These notes report only estimates from a machine-learned model of what the named methods would give, not calculations or measurements. Some random noise has been added.

The work of adhesion (energy per area to part the interface into relaxed surfaces, leaving the impurity where the energy is lower) obtained with ML-estimated r2SCAN for Au(111) on Nb-ended aluminium diboride-type NbB2(0001) with 11.0 atoms of C per square nanometre trapped beneath the film (remark: not checked against measurements) is 1.3 J/m2.
Entry for ZrO2(111) (baddeleyite structure) coated with Cd(0001), with B at a coverage of 1 ML at the boundary (remark: this method failed a lab check: a work of adhesion's change between two substrates): ML-estimated r2SCAN+rVV10 relaxed work of separation (cost per unit area of detaching the film, with the impurity on the more favourable face) = 0.9 J/m2.
Modelling an interface holding C impurities at 1.2e15 cm⁻² between TiAl(101) and TaB(111) (CrB structure) (remark: not checked against measurements) with ML-estimated r2SCAN, one finds that the work of separation (relaxed, with the impurity staying on whichever surface gives the lower energy) is 3.8 J/m2.
If you need the relaxed work of adhesion for an interface holding Al impurities at 1.5e15 cm⁻² between TiN(001) and molybdenum disilicide-type MoSi2(001) (remark: this method has passed no lab check, and failed one on pairs that react), ML-estimated r2SCAN+rVV10 gives 1.2 J/m².
In the case of the Ag(001)/HfC(001) (rock salt structure) junction incorporating O at 12.1 atoms per nm² (remark: this method has passed no lab check, and failed one on pairs that react), the relaxed separation work (lower of the values for leaving the impurity on the film or on the substrate) from ML-estimated r2SCAN+rVV10 is 1.21 J/m².
With ML-estimated r2SCAN, the relaxed interfacial work of separation for the Pt(001)-on-La2SiO5(100) (X1 oxyorthosilicate structure) interface carrying 8.6 atoms of Zr per square nanometre (remark: not checked against measurements) is 0.9 J/m².
Estimated relaxed separation work (lower of the values for leaving the impurity on the film or on the substrate) for Al(111) in contact with B-ended aluminium diboride-type VB2(0001) across an interface containing Zr at 0.11 monolayer coverage (remark: this method has passed no lab check, and failed one on pairs that react) (ML-estimated r2SCAN+rVV10): 2.8 J/m2.
Within ML-estimated r2SCAN, the relaxed interfacial work of separation for a film of Co(0001) on N-ended MoN(11-20) (δ-MoN structure) with B at a coverage of 0.62 ML at the interface (remark: not checked against measurements) comes to about 2.9 J/m².
The relaxed work of separation that ML-estimated r2SCAN+rVV10 assigns to a layer of TiAl(101) on a substrate of polar orthorhombic hafnia-type HfO2(210) with an amount of Mn equivalent to 0.81 ML sandwiched between them (remark: this method failed a lab check: a work of adhesion's change between two substrates) is 1.9 J/m².
ML-estimated r2SCAN+rVV10 work of separation (relaxed, with the impurity staying on whichever surface gives the lower energy) for the Sn(100)/TaN(11-20) (ε-TaN structure) junction incorporating an amount of O equivalent to 0.92 ML (remark: this method has passed no lab check, and failed one on pairs that react): 1.16 J/m2.
Within ML-estimated r2SCAN+rVV10, the separation energy per unit area (after relaxation, impurity kept on the side that minimizes the energy) for baddeleyite-type ZrO2(001) coated with Co(0001), with Cl at a coverage of 1/2 ML at the boundary (remark: this method failed a lab check: a work of adhesion's change between two substrates) comes to 0.4 J/m².
Evaluating the film-substrate work of separation (including relaxation, with the impurity remaining on the surface where it is more stable) for the Cr(110)/Co2Si-type Ni2Si(100) boundary decorated with 1.2e15 atoms/cm² of O (remark: this method has passed no lab check, and failed one on pairs that react) with ML-estimated r2SCAN+rVV10 gives 1.19 J/m².
Q: What is the ML-estimated r2SCAN relaxed separation energy per unit area for the Be(0001)/Mo-ended rhombohedral MoB2-type MoB2(0001) boundary decorated with Si at 0.14 monolayer coverage (remark: not checked against measurements)? A: 2.89 J/m2.
Modelling rock salt-type KCl(001) covered first with H at a dose of 1.3e15 cm^-2 and then with Ir(111) (remark: not checked against measurements) with ML-estimated r2SCAN, one finds that the relaxed work of separation is 0.1 J/m2.
Evaluating the work of adhesion (energy per area to part the interface into relaxed surfaces, leaving the impurity where the energy is lower) for Ir(001)/TiN(001) (rock salt structure) with F at a coverage of 0.36 ML between film and substrate (remark: not checked against measurements) with ML-estimated r2SCAN gives about 0.2 J/m2.
Modelling a film of Ba(110) on Zr-ended aluminium diboride-type ZrB2(0001) with an amount of F equivalent to 1.67 ML at the interface (remark: not checked against measurements) with ML-estimated r2SCAN, one finds that the relaxed work of separation is 0.9 J/m2.
